Neural-network predictions for known or invented materials (not first-principles results)

Zn2LaMn in P4/mmm; ML-r2SCAN; cohesion energy calculated with SO coupling: 2.72 eV atom⁻¹
K6WO6 in R-3; ML-r2SCAN; cohesion energy calculated with SO coupling: 4.16 eV atom⁻¹